Learned estimates of DFT results for possibly hypothetical materials.

[ML-r2SCAN+rVV10] monoclinic BiTe3C3NO4F24 (space group #5): estimated band gap = 3.98 eV